# Approximate values from a learned model for known or invented materials (not simulated directly)

[ML-r2SCAN meta-GGA] Ho2SrSb6Te12 [P6_3/mmc]: elastic shear modulus = 14.7 GPa
[ML-r²SCAN+rVV10] Ag8ScLa7Te8O8 [P-1]: elastic shear modulus = 31.4 GPa
[ML-r2SCAN meta-GGA] Na4P6Pd3Pt14Rh [Immm]: elastic shear modulus = 52 GPa
[ML-r²SCAN+rVV10] AlIrTe [Pmmn]: elastic shear modulus = 32.9 GPa
[ML-r2SCAN meta-GGA] Fe2TaAl [Fm-3m]: elastic shear modulus = 167 GPa
[ML-r2SCAN meta-GGA] SnCuNi4 [C2/m]: elastic shear modulus = 61 GPa
[ML-r2SCAN meta-GGA] RhGaLa3Sr [C2/c]: elastic shear modulus = 15.0 GPa
[ML-DFT (PBEsol)] Pt3NiCo2Li2 [P3m1]: elastic shear modulus = 70 GPa
[ML-r2SCAN meta-GGA] GaCo2HfC [Cmcm]: elastic shear modulus = 86 GPa
[ML-r2SCAN meta-GGA] FeIrLa [Imma]: elastic shear modulus = 37.7 GPa
[ML-r2SCAN meta-GGA] NiCoMn2B4 [Pmma]: elastic shear modulus = 159 GPa
[ML-r2SCAN meta-GGA] Zr2SnSr3O9 [P4/mmm]: elastic shear modulus = 93 GPa
[ML-r2SCAN meta-GGA] CuMnSc2C [P4/mmm]: elastic shear modulus = 75 GPa
[ML-r2SCAN meta-GGA] MoNi20Pt2B6 [F-43m]: elastic shear modulus = 94 GPa
[ML-r2SCAN meta-GGA] Co4Ti3Ge7 [Cmcm]: elastic shear modulus = 83 GPa
[ML-DFT (PBEsol)] CoHf2P [P2_1/m]: elastic shear modulus = 97 GPa
[ML-r2SCAN meta-GGA] AlCu4Ba2Ge3 [P-4m2]: elastic shear modulus = 35.9 GPa
[ML-r²SCAN+rVV10] Ta2Te9 [P-1]: elastic shear modulus = 10.4 GPa
[ML-r2SCAN meta-GGA] SnSr2O3 [P2_1/c]: elastic shear modulus = 32.7 GPa
[ML-r2SCAN meta-GGA] Nb3Co4Si4 [I4/mmm]: elastic shear modulus = 133 GPa
[ML-r2SCAN meta-GGA] V5WMn4 [Cmce]: elastic shear modulus = 82 GPa
[ML-r2SCAN meta-GGA] CrIn7Fe2Pt42Au7 [C2/m]: elastic shear modulus = 59 GPa
[ML-r²SCAN+rVV10] SrSe [Pm-3m]: elastic shear modulus = 20.6 GPa
[ML-DFT (PBEsol)] Ti3Cr10P9Pt5 [Fm-3m]: elastic shear modulus = 92 GPa